Approximate values from a learned model for possibly hypothetical materials (not simulated directly)

ML-r2SCAN+U predicts that a neutral O-site vacancy in Ti2ScO5 (P-1, triclinic) has a M_tot(with vacancy) − M_tot(pristine) of 0.14 μ_B.
ML-DFT-r2SCAN gives a neutral N-site vacancy in BiY6O6N3 (Cmcm, orthorhombic) a M_tot(with vacancy) − M_tot(pristine) of 0.04 μ_B.